We used a machine-learned model to estimate what the named method would give for every value below; these are not calculations or measurements. Some random noise has been added.

This section concerns Cu(111) deposited over 7.0e14 O atoms per square centimetre on TiN(001) (rock salt structure) (remark: not checked against measurements), whose work of separation (relaxed separated slabs minus the joined interface, per unit area, with the impurity on its preferred side) in ML-predicted r2SCAN is 1.59 J/m².
The ML-predicted r2SCAN+rVV10 result for the relaxed work of separation of the interface between W(110) and Ta-ended TaN(0001) (tungsten carbide structure) containing 1.0e15 atoms/cm² of H (remark: this method has passed no lab check, and failed one on pairs that react) is 4.4 J/m².
Within the ML-predicted r2SCAN+rVV10 approximation, the relaxed adhesion energy (work per area to split the interface, minimized over which surface keeps the impurity) for Ta-ended CuAl2-type Ta2B(001) coated with Nb(110), with an amount of B equivalent to 3/4 ML at the boundary (remark: this method has passed no lab check, and failed one on pairs that react) takes the value 6.1 J/m2.
Result for the interface between La(111) and VB(101) (CrB structure) containing 7.9e14 Cr atoms per square centimetre (remark: not checked against measurements), ML-predicted r2SCAN level, work of separation (relaxed, with the impurity staying on whichever surface gives the lower energy): about 2.9 J/m².
In the case of a film of Fe(110) on BaO-ended BaTiO3(001) (cubic perovskite structure) with C impurities at 1.2e15 cm⁻² at the interface (remark: this method failed a lab check: a work of adhesion's change between two substrates), the film-substrate work of separation (including relaxation, with the impurity remaining on the surface where it is more stable) from ML-predicted r2SCAN+rVV10 is about 0.7 J/m².
The work of separation (relaxed separated slabs minus the joined interface, per unit area, with the impurity on its preferred side) that ML-predicted r2SCAN assigns to ZrC(001) (rock salt structure) covered first with Cl impurities at 7.5e14 cm⁻² and then with Cu(111) (remark: not checked against measurements) is about 0.6 J/m².
System: the Tl(0001)/BaWO4(001) (scheelite structure) boundary decorated with Cl at a coverage of 1/2 ML (remark: not checked against measurements); functional: ML-predicted r2SCAN; work of separation (relaxed, with the impurity staying on whichever surface gives the lower energy): 0.49 J/m2.
The ML-predicted r2SCAN data give the relaxed adhesion energy (work per area to split the interface, minimized over which surface keeps the impurity) for Bi(0001) bonded to HfO2(110) (polar orthorhombic hafnia structure) with B at 2.7 atoms per nm² in between (remark: not checked against measurements) as 0.3 J/m2.
